{"formula": "ScGa", "sg": "I4/mmm, #139", "xc": "ML-DFT (r2SCAN)", "remark": "without LO-TO splitting", "highest phonon wavenumber at q = 0 (without LO–TO splitting) [cm-1]": 240}
{"formula": "GeSr3H2Br2", "sg": "Pm, #6", "xc": "ML-r²SCAN+rVV10", "K0 [GPa]": 29}